# Properties predicted by machine learning for possibly hypothetical materials (not simulated directly)

Formula	Space group	System	Method	Remark	Result
orthorhombic Ba₄BiAsO	No. 63	(130) face	ML-DFT-r2SCAN	-	surface formation energy 0.50 J/m^2
orthorhombic NaAg₃O₄	No. 47	neutral O monovacancy, O-rich chemical potentials	ML-DFT-r2SCAN	-	defect formation energy 0.74 eV
tetragonal VPdBi	No. 139	-	ML-DFT-r2SCAN	-	compression modulus 78 GPa
B1 KF(100)/cubic YB₆(111) interface, lattice match 2	-	-	ML-r2SCAN+rVV10	this method failed a lab check	W_sep 0.52 J/m^2
monoclinic molybdenum oxytetrafluoride (MoOF₄)	No. 14	-	ML-r2SCAN+rVV10	-	hole effective mass mp* 16.5 m_e
tetragonal InTe₂Ru₂Au	No. 86	-	ML-DFT-r2SCAN	-	compression modulus 88 GPa
orthorhombic Hf₂Cu₂Si₄Bi₂O₁₇	No. 62	evaluated at temperature T = 300 K	ML-DFT-r2SCAN	-	lattice thermal conductivity without isotope scattering 2.65 W/m-K
IrRh/a-ZrO₂ stack, with 4.5 interfacial O atoms per nm²	-	-	ML-DFT-r2SCAN	a learned potential made the glass; this method failed a lab check	Φm,eff 5.41 eV